Estimated by a model fitted to DFT

SrMg(111) covered by NiSi$_{2}$(111) / estimated r2SCAN+rVV10 / work of separation 2.15 J/m²
GaSb(100) covered by TiRe(100) / estimated r2SCAN+rVV10 (remark: this method failed a lab check: work of separation) / work of separation 3.37 J/m²
Sr$_{2}$TiO$_{4}$(001) covered by Cu$_{2}$HgGeS$_{4}$(110) / estimated r2SCAN+rVV10 / work of separation 0.61 J/m²
Co$_{2}$MnSi(111) covered by LaS(100) / estimated r2SCAN+rVV10 / work of separation 2.26 J/m²